Formula; Space group; Functional; Estimated absorption threshold measured from the band-gap energy [eV]
Cs₃ScSb₂Te₆; #12; ML-r2SCAN+rVV10 shifted to the HSE06 gap; 0.241
Ga₆VO₁₂; #2; ML-r2SCAN+U shifted to the HSE06 gap; 0.082
Na₂Zn₅P₄; #63; ML-r2SCAN shifted to the HSE06 gap; 0.647
Ba₇Br₂F₁₂; #174; ML-r2SCAN shifted to the HSE06 gap with spin–orbit coupling; 0.238
W3MoS8; P-6m2; ML-r2SCAN+rVV10 shifted to the HSE06 gap; 0.778
RbS₂; #122; ML-r2SCAN+rVV10 shifted to the HSE06 gap; 0.081
K3H2I3; C2/m; ML-r2SCAN+rVV10 shifted to the HSE06 gap; 0.064
La₃NiAlS₇; #173; ML-r2SCAN shifted to the HSE06 gap; 0.112
Ag₂InVS₄; #40; ML-r2SCAN shifted to the HSE06 gap; 0.110
SrGe₄O₉; #150; ML-r2SCAN shifted to the HSE06 gap; 0.258
Tl₃I₂Br; #71; ML-r2SCAN+rVV10 shifted to the HSE06 gap; 0.066
Sr₄Be₄HgGe₂I₁₄; #14; ML-r2SCAN shifted to the HSE06 gap; 0.139
Sb₆H₆Pt₃C₂S₁₄; #40; ML-r2SCAN shifted to the HSE06 gap with spin–orbit coupling; 0.155
Cd₂FeNbO₆; #194; ML-r2SCAN+U shifted to the HSE06 gap; 0.253
BiMg₂O₄; #17; ML-r2SCAN shifted to the HSE06 gap; 0.210
In₂TeSe₂; #36; ML-r2SCAN+rVV10 shifted to the HSE06 gap; 0.127